Machine-learning estimates, not calculations

ML-predicted HSE06 run on monoclinic ZrO2, nearest-neighbour pair of B occupying one Zr site and Sc on the Zr sublattice finished: pair binding energy (B_Zr(+1) + Sc_Zr(0) → B_Zr–Sc_Zr(+1)) = 1.13 eV